ML estimates for materials that may not exist (not simulated directly).

- tetragonal F₁₄In₃K₅ in #128: ML-r2SCAN me* 0.66 m_0
- monoclinic C₁₈H₂₄P₆NiS₄ in #5: ML-r2SCAN+rVV10 me* 8.0 m_0